Estimates, from a fitted model

Columns: ML-estimated specific resistance [μΩ cm]; ML-estimated shear modulus [GPa]; ML-estimated Debye temperature [K]; ML-estimated thermal conductivity [W/(cm K)]
CaNiGe3: 28 35.1 313 0.284
HoRh2Sn: 26 57 290 0.309
YbNiGe3: 44 45.3 275 0.192
YbCoGe3: 54 43.1 276 0.158
CoIn: 37 52 303 0.254
hexagonal Ca0.92Eu0.08B2 (P6/mmm): 76 77 657 0.171
Zr5In3: 170 47.1 266 0.0433
Co3Ge2S2 (R-3m): 270 69 406 0.0306
ErMo2Pt10: 49 92 277 0.166
EuNi10: 19 71 376 0.413
W3Si: 28 163 435 0.350
TmP: 55 66 345 0.098
NaAl0.99Mn0.01Ge: 900 22.5 277 0.0326
NdVSb3: 100 32.1 217 0.088
cubic TaNb2Tl (Pm-3n): 71 49.7 209 0.132
tetragonal CaNi2S2C (I4/mmm): 70 44.0 372 0.087
CeAl3Fe: 100 54 363 0.0310
AlW2: 40 135 415 0.267
BaVP: 230 31.4 269 0.0304
Ta5Si2Pd5C2: 100 94 313 0.095
Bi3Re: 240 25.0 142 0.0352
Hf4Nb2O: 100 65 235 0.079
Rh2Au: 13 76 307 0.58
Zr2CCl: 43 70 460 0.240
LaPtC2: 150 65 344 0.090
Hf3O4: 130 100 418 0.075
YC4: 28 70 469 0.493
Ce2Zr3Bi5Rh7: 110 46.1 222 0.0305
TiAsSe: 180 66 388 0.0309
GdRh3N: 110 75 314 0.093
MoBe2: 29 150 739 0.468
Sn3N (P6322): 77 25.1 199 0.130